Surrogate-model predictions for possibly hypothetical materials (not calculations):

- Sc5Pd6Si (space group P-4m2): ML-DFT (r2SCAN) ratio of bulk modulus to shear modulus 3.98
- B2EuS4 (space group No. 14): ML-DFT (r2SCAN) ratio of bulk modulus to shear modulus 1.75